Learned estimates of DFT results for materials that may not exist (not simulated directly)

| formula | space group | system | functional | remark | result |
|---|---|---|---|---|---|
| rhombohedral C12H18 | R-3 | (10-17) surface plane, from the bulk band edges | ML-r2SCAN meta-GGA | - | ionization energy 5.61 eV |
| amorphous Ge28Sb15Te57 | - | - | ML-r2SCAN+rVV10 | a learned potential made the glass | density 5.66 g/cm³ |